Machine-learning estimates (not calculations)

rhombohedral ScSiSe₃ (R3̄), As substitutional on Se (As_Se) by ML-HSE (remark: further charges may be stable) => (0/−1) CTL above the VBM 1.07 eV
orthorhombic CoFe₇ (Pmmm) by ML-r²SCAN => Drude plasma frequency 5.96 eV
orthorhombic Mg₂InCsSe₄ (I222), (010) face by ML-r²SCAN => ionization potential 5.60 eV
MgCdTe2 (Pmn21) by ML-r²SCAN+rVV10 => effective mass of holes 0.77 m₀
Sr2Co(SeO3)3 (P4/mmm) by ML-r²SCAN+U => E_form -1.72 eV atom⁻¹
hexagonal AgCe₃SiS₇ (P6₃) by ML-r²SCAN (remark: without LO-TO splitting) => highest Γ-point phonon frequency 534 cm^-1
tetragonal Ag₈Ga (I4/mmm), (001) face by ML-r²SCAN => work function Φ 4.22 eV
Ni(111) on Fe2P-type Pd₂Si(112̄1) by ML-r²SCAN+rVV10 (remark: this method failed a lab check) => ideal work of separation (W_sep) 3.62 J/m^2
monoclinic Rh₃Ba₄O₁₀ (P2₁/c), (011) face by ML-r²SCAN => γ_surf 0.84 J/m^2
rhombohedral In₂GeS₄ (R3̄), Sb substitutional on Ge (Sb_Ge) by ML-HSE (remark: further charges may be stable) => (0/−1) CTL above the VBM 1.22 eV
rock-salt BeTe, (211) face by ML-RPBE => RPBE adsorption energy of CO -0.58 eV
Na3ScF6 (P21/c), S on F's site, in the growth that favours it most by ML-r²SCAN with HSE06 band edges (remark: further charges may be stable) => defect formation energy E^f for a mid-gap Fermi level 2.10 eV